Neural-network predictions for materials that may not exist (not simulated directly)

Q: What does ML-r²SCAN+U give for CsNi3O6 (#12)?
A: The energy separation to the next conduction band of the same spin is 0.11 eV.

Q: What does ML-r²SCAN+U give for Pr6Ni3GePt3O20 (#146)?
A: The energy separation to the next conduction band of the same spin is 0.05 eV.

Task: estimate the ML-r²SCAN+rVV10 result for Rb3Th2UAs6 (#12).
Answer: energy separation to the next conduction band of the same spin 0.00 eV

Task: estimate the ML-r2SCAN meta-GGA result for RuBr2ClO8 (#12).
Answer: energy separation to the next conduction band of the same spin 0.18 eV

Q: What does ML-r²SCAN+U+rVV10 give for Cs2Na6Mo5Pb3Cl36 (P-1)?
A: The energy separation to the next conduction band of the same spin is 0.05 eV.

Q: What does ML-r²SCAN+U give for BaSr2V2O8 (#148)?
A: The energy separation to the next conduction band of the same spin is 0.02 eV.

Q: What does ML-r²SCAN+U give for LaNi2PaO8 (#119)?
A: The energy separation to the next conduction band of the same spin is 0.07 eV.

Task: estimate the ML-r²SCAN+U result for Ni2CrF8 (#2).
Answer: energy separation to the next conduction band of the same spin 1.59 eV

Q: What does ML-r²SCAN+U give for KFe3O4(VO4)3 (#2)?
A: The energy separation to the next conduction band of the same spin is 0.09 eV.

Q: What does ML-r²SCAN+U give for TaVO4 (P2/c)?
A: The energy separation to the next conduction band of the same spin is 0.03 eV.

Task: estimate the ML-r²SCAN+U result for RbCs2FeV2O8 (#147).
Answer: energy separation to the next conduction band of the same spin 0.02 eV

Task: estimate the ML-r²SCAN+U+rVV10 result for Cs3Hg2MnCl9 (R-3m).
Answer: energy separation to the next conduction band of the same spin 1.22 eV